A fitted model's guesses for real and hypothetical materials (not simulated directly).

amorphous As26In21Te53; ML-r²SCAN with HSE06's shift (remark: a learned potential made the glass; this method failed a lab check); estimated Tauc bandgap Eg 0.80 eV
Ti0.78Ge0.22O2 glass; ML-r²SCAN with HSE06's shift (remark: a learned potential made the glass; this method failed a lab check); estimated Tauc bandgap Eg 4.13 eV
amorphous Zn41Ga40Al19 oxide; ML-r²SCAN with HSE06's shift (remark: a learned potential made the glass; this method failed a lab check); estimated Tauc bandgap Eg 3.16 eV
amorphous Au85Zr15 oxynitride with 50% N; ML-r²SCAN with HSE06's shift (remark: a learned potential made the glass; this method failed a lab check); estimated Tauc bandgap Eg 2.29 eV